amorphous Ta$_{2}$O$_{5}$-BaO (molar ratio 62.6:37.4) / ML-r²SCAN+rVV10 (remark: a learned potential made the glass) / mass density (ρ): 7.19 g/cm^3
amorphous Fe72B22Mo6 / ML-r²SCAN (remark: a learned potential made the glass) / mass density (ρ): 7.53 g/cm^3